Estimates for ideal, clean interfaces

cubic KZnF₃(100) on cubic C(100) was studied in surrogate r2SCAN+rVV10, where its work of interfacial separation equals 0.87 J/m2.
cubic ScAs(100) on TaN(101̄0) (P6̄m2) was studied in surrogate r2SCAN+rVV10, where its work of interfacial separation equals 0.95 J/m2.
InSe(0001) (P6₃/mmc) on rock-salt CdO(100) was studied in surrogate r2SCAN+rVV10, where its work of interfacial separation equals 0.44 J/m2.
Within surrogate r2SCAN+rVV10, P63/mmc Cd(0001) on P6/mmm TaB2(10-11) is found to have a work of interfacial separation of 1.42 J/m2.
Within surrogate r2SCAN+rVV10, Cu(001) on Ti-ended Ti5Si3(10−11) (Mn5Si3 structure) (remark: this method has passed no lab check, and failed one on pairs that react) is found to have a work of separation (WoS) of 3.3 J/m2.
CoAl(110) on LiGaO2(100) (β-NaFeO2 structure) was studied in surrogate r2SCAN+rVV10 (remark: this method failed a lab check: a work of adhesion's change between two substrates), where its work of separation (WoS) equals 1.98 J/m2.
Pnma Bi2S3(100) on P-4m2 InGaSb2(100) [zincblende (110)] was studied in surrogate r2SCAN+rVV10, where its work of interfacial separation equals 0.34 J/m2.
Within surrogate r2SCAN+rVV10, cubic MgAg(110) on cubic KBr(110) (remark: this method failed a lab check: work of separation) is found to have a work of interfacial separation of 0.36 J/m2.
Within surrogate r2SCAN+rVV10, Pm-3m PdCu3(100) on P4/mmm CuAu(101) is found to have a work of interfacial separation of 3.06 J/m2.
Within surrogate r2SCAN+rVV10, a Cu(001)/α-MoB-structured MoB(110) stack (remark: this method has passed no lab check, and failed one on pairs that react) is found to have a work of separation (WoS) of 3.33 J/m2.
Within surrogate r2SCAN+rVV10, orthorhombic TaNi₃(001) on 1T-PtTe₂(0001) is found to have a work of interfacial separation of 1.93 J/m2.
orthorhombic Nb₂B₃(010) on hexagonal AlN(112̄0) was studied in surrogate r2SCAN+rVV10 (remark: this method failed a lab check: work of separation), where its work of interfacial separation equals 2.45 J/m2.